Estimates, from a fitted model

Columns: ML-estimated band gap energy [electron-volts]; ML-estimated linear thermal expansion coefficient [10⁻⁶ K⁻¹]; ML-estimated bulk modulus B [GPa]
SrTa₀.₈Nb₀.₂O₂N is 2.14 9.1 172
ZrCu₆S₅Cl [F4̄3m, No. 216] is 1.86 11.9 71
Ca0.01Sr0.99AlSiH is 0.61 15.4 47.6
BaMg₂N₂ [P3̄m1, No. 164] is 2.32 11.6 82
CuGa₀.₇Cr₀.₃O₂ is 2.73 6.9 174
lithium strontium germanate is 5.73 13.8 87
Cd₀.₀₉Zn₀.₉₁Se is 2.54 7.9 63
Eu₀.₃Gd₀.₇CuSF [P4/nmm, No. 129] is 2.08 15.1 85
K₁₀Zn₃.₈Cd₀.₂Ge₄S₁₇ is 3.27 25.7 25.2
K3.85Na0.15LiIO6 is 3.47 29.2 46.0
Si₀.₈₄Sn₀.₁₆ is 0.79 3.4 85
C₀.₉₈O₀.₀₂Br₄ is 3.39 38.8 7.7
KLi2As is 1.52 27.6 22.2
Cu₂H₃IO₃ is 2.26 15.8 37.6
In₂.₉₇Yb₀.₀₃CrO₆ is 2.65 9.1 192
SrMnGaO4 is 2.05 8.9 104
BaAg2GeSe2Te2 is 1.22 15.5 32.9
Gd₁.₉₅Pr₀.₀₅O₃ is 5.45 9.3 133
GaPSe4 [P-42c] is 2.34 12.7 24.3
Ba2Mg2Cr4GeS12 is 1.53 11.5 54
Y₀.₀₄Zn₀.₉₆O is 3.26 4.8 139
Si₀.₂₆Ge₀.₇₄ is 0.97 5.3 80
Y₀.₄₆Dy₀.₅₄VO₄ is 3.62 4.7 131
BiNb0.7Ta0.3O4 is 2.96 7.4 98
BaHgGe0.99Sn0.01Se4 is 2.44 13.9 29.5
RbGeS₄Sb is 2.39 22.8 17.9
As₀.₂₁Ba₂S₅Sb₁.₇₉ [P2₁, No. 4] is 1.90 15.9 29.7
Nd₂O₂.₉₇S₀.₀₃ is 4.74 11.3 138
LiCdBi₀.₀₃B₀.₉₇O₃ is 4.03 12.1 92
MgGa2SnSe6 is 2.19 9.4 34.2
CuIn₀.₇Ga₀.₃Te₂ is 1.08 9.4 44.9
Li₈Ce₃As₇O₂₆ is 3.42 11.1 76